ML-DFT-r2SCAN gives the YIn₃/Ga₂AsSb(110) contact an interface energy of 0.3 J/m².

ML-DFT-r2SCAN gives the HfRu/InP(001) contact an interface energy of 0.6 J/m².